- Sc6Se5 in C2/m: ML-r2SCAN meta-GGA resistivity ρ at 300 K 102 micro-ohm cm
- tetragonal Ba$_8$Sb$_9$H$_2$Pd$_{28}$ in P4mm: ML-r2SCAN meta-GGA resistivity ρ at 300 K 49 micro-ohm cm
- BaNp2N4 in Fd-3m: ML-DFT (PBEsol) resistivity ρ at 300 K 119 micro-ohm cm
- orthorhombic Sr$_3$Sc$_6$Co$_3$Ge$_4$ in Immm: ML-r2SCAN meta-GGA resistivity ρ at 300 K 106 micro-ohm cm
- rhombohedral CaAg$_3$Ir$_8$ in R3m: ML-r2SCAN meta-GGA resistivity ρ at 300 K 45.4 micro-ohm cm
- La2GaCu8Sn6 in Pnma: ML-r2SCAN meta-GGA resistivity ρ at 300 K 29.4 micro-ohm cm
- tetragonal Rh$_4$Al$_3$N in P4/mmm: ML-DFT (PBEsol) resistivity ρ at 300 K 16.3 micro-ohm cm
- Ca2V12Cd3Cu3Ni3 in P4/mmm: ML-r2SCAN meta-GGA resistivity ρ at 300 K 61 micro-ohm cm
- BaNi2Fe2N4 in P4/nbm: ML-r2SCAN meta-GGA resistivity ρ at 300 K 61 micro-ohm cm
- tetragonal Zr$_4$CSe$_3$ in I4/mmm: ML-r2SCAN meta-GGA resistivity ρ at 300 K 44.4 micro-ohm cm
- orthorhombic Sc$_6$TaW$_3$C$_8$ in Pnma: ML-r2SCAN meta-GGA resistivity ρ at 300 K 76 micro-ohm cm
- monoclinic SrPd$_2$Sn$_2$ in C2/m: ML-r2SCAN meta-GGA resistivity ρ at 300 K 20.9 micro-ohm cm
- orthorhombic Zr$_4$Ga$_2$S in Pbam: ML-r2SCAN meta-GGA resistivity ρ at 300 K 100 micro-ohm cm
- orthorhombic CaSbGe$_2$ in Cmcm: ML-r2SCAN meta-GGA resistivity ρ at 300 K 34.3 micro-ohm cm
- orthorhombic La$_5$Co$_6$ in Cmmm: ML-r2SCAN meta-GGA resistivity ρ at 300 K 129 micro-ohm cm
- V6NiGa in C2: ML-r2SCAN meta-GGA resistivity ρ at 300 K 119 micro-ohm cm